Formula & Space group & System & Functional & Remark & Result \\
\hline
BrO12Sr5V3 & #176 & H interstitial & ML-r2SCAN with HSE06 band edges & further charges may be stable & acceptor ionization energy (0/−) 4.52 eV \\
CdCuNa7P2Pt & #146 & - & ML-r2SCAN+rVV10 & - & formation energy from the elements -0.32 eV atom⁻¹ \\
AgBiO6Ti2 & #146 & Vac_Ti migration, ion charge: 2, path: the easiest & ML-HSE06 on a learned potential's paths & - & migration energy ΔE_m 2.27 eV \\
Cr3MgO9 & #4 & at 300 K & ML-r2SCAN+U & - & monoisotopic lattice thermal conductivity 1.53 W m⁻¹ K⁻¹ \\
Fd-3m MgAl2O4(100) on I4/mmm OsAl2(001) & - & - & ML-r2SCAN+rVV10 with HSE06 band edges & - & valence band offset of the film with respect to the substrate -4.36 eV \\
FeLi2Ni3O8 & #148 & - & ML-r2SCAN+U & - & formation energy from the elements -1.32 eV atom⁻¹ \\
Br8K3MgTl3 & #166 & - & ML-r2SCAN+rVV10 & - & hole effective mass 1.58 mₑ \\
O32TcW15 & #1 & - & ML-DFT-r2SCAN & - & formation energy from the elements -2.05 eV atom⁻¹ \\
N3Pa2Zr & #71 & - & ML-DFT (LDA) & - & G 126 GPa \\
Rh6IrCu & C2/m & - & ML-DFT-r2SCAN & - & formation energy from the elements 0.01 eV atom⁻¹ \\
melt-quenched amorphous Zn0.65Si0.28Ga0.07Ox & - & - & ML-r2SCAN+rVV10 & a learned potential made the glass & E-modulus 84 GPa \\
Fe2HfMo6 & #162 & (10-11) surface plane & ML-DFT-r2SCAN & - & work function φ 4.00 eV \\
BeHMnO5Si & #14 & (11-3) surface plane, from the bulk band edges & ML-DFT-HSE06 & - & ionization potential (IP) 7.60 eV \\
C3H6K2N10O4 & #2 & - & ML-DFT-r2SCAN & - & electronic contribution to the dielectric constant from r2SCAN 2.62 \\
Ge2Na2P4Pt2Te15 & #15 & at 300 K & ML-DFT-r2SCAN & - & monoisotopic lattice thermal conductivity 0.46 W m⁻¹ K⁻¹ \\
Hf2P & #58 & (110) surface plane & ML-RPBE & - & RPBE-calculated nitrogen adsorption energy ΔE_N* -2.51 eV \\